Machine-learning estimates, not calculations

crystal	theory	remark	work of separation [J/m²]
3C-Ag(100) grown on hexagonal Ru(0001)	ML-predicted r²SCAN+rVV10	-	2.9
hexagonal Be(10-11) grown on AlB2-type YbSi2(11-20)	ML-predicted r²SCAN+rVV10	-	1.9
fcc Cu(100) grown on cubic BeSe(100)	ML-predicted r²SCAN+rVV10	this method failed a lab check: work of separation	1.6
hexagonal WN(10-12) grown on orthorhombic Sb2Se3(100)	ML-predicted r²SCAN+rVV10	this method failed a lab check: work of separation	2.4
Cr(110) on RhSi(110) (FeSi structure)	ML-predicted r²SCAN+rVV10	this method has passed no lab check, and failed one on pairs that react	3.7
Fm-3m Pd(110) on P-3m1 Ni2In3(01-11)	ML-predicted r²SCAN+rVV10	-	3.6
Pnma K2SO4(001) on R-3m Ca2PI(0001)	ML-predicted r²SCAN+rVV10	-	0.1
tetragonal Nb4O5(201) grown on low-temperature CrI3(0001)	ML-predicted r²SCAN+rVV10	this method failed a lab check: work of separation	0.6
Fm-3m HgPo(100) on Pm-3m TiRu(110)	ML-predicted r²SCAN+rVV10	-	2.5
P-421m BaSe3(001) on R-3 BaSnF6(10-10)	ML-predicted r²SCAN+rVV10	-	0.5
orthorhombic TiGe2(111) grown on hexagonal VB2(10-11)	ML-predicted r²SCAN+rVV10	-	2.2
trigonal SrMg2As2(10-11) grown on rhombohedral Sr2NI(0001)	ML-predicted r²SCAN+rVV10	-	0.2
P63/mmc Co(0001) on P-3m1 BaMg2P2(0001)	ML-predicted r²SCAN+rVV10	this method failed a lab check: work of separation	1.7
α-Ti3AlC2(0001) grown on hexagonal Ho(10-11)	ML-predicted r²SCAN+rVV10	-	3
Pm-3m NbRh3(100) on Pm-3m Ba3SnO(100)	ML-predicted r²SCAN+rVV10	-	2.5
trigonal Ta2C(0001) grown on tetragonal BaO2(001)	ML-predicted r²SCAN+rVV10	this method failed a lab check: work of separation	5.9
cubic KZnF3(100) grown on tetragonal AgIn5Se8(001)	ML-predicted r²SCAN+rVV10	-	0.5
MgCu2-type NdPt2(110) grown on cubic Ge(100)	ML-predicted r²SCAN+rVV10	this method failed a lab check: work of separation	2.7
Pnma IrSi(010) on F-43m AlSb(110)	ML-predicted r²SCAN+rVV10	this method failed a lab check: work of separation	2
TaN(11-20) (P-6m2) grown on β-TeO3(01-12)	ML-predicted r²SCAN+rVV10	this method failed a lab check: work of separation	5.8
Pb(111) on MgGa2O4(001) (spinel type)	ML-predicted r²SCAN+rVV10	this method failed a lab check: a work of adhesion's change between two substrates	0.4
Pm-3m TmIn3(100) on I4/mmm Ba2ZrO4(001)	ML-predicted r²SCAN+rVV10	this method failed a lab check: work of separation	0.8
cubic ZrIr3(100) grown on rhombohedral KDyS2(10-14)	ML-predicted r²SCAN+rVV10	this method failed a lab check: work of separation	1.8
hexagonal YSi2(10-10) grown on rhombohedral RbPrSe2(10-14)	ML-predicted r²SCAN+rVV10	this method failed a lab check: work of separation	0.6
cubic Ir(111) grown on hexagonal Ru(0001)	ML-predicted r²SCAN+rVV10	-	6.3
cubic KMgF3(110) grown on cubic GaAs(110)	ML-predicted r²SCAN+rVV10	-	0.8
cubic NiAl(110) grown on hexagonal YGa2(0001)	ML-predicted r²SCAN+rVV10	-	2.7
cubic TaC(100) grown on orthorhombic Sr3GeO(010)	ML-predicted r²SCAN+rVV10	this method failed a lab check: work of separation	1.2
hexagonal Zr(0001) grown on chalcopyrite-type CuPN2(100)	ML-predicted r²SCAN+rVV10	this method failed a lab check: work of separation	4.3
body-centered cubic Li(100) grown on tetragonal BaS3(001)	ML-predicted r²SCAN+rVV10	this method failed a lab check: work of separation	3.1
cubic Fe4N(110) grown on orthorhombic ScGe2(010)	ML-predicted r²SCAN+rVV10	-	3.5
Fddd Ag2SO4(011) on F-43m CuBr(110)	ML-predicted r²SCAN+rVV10	-	0.6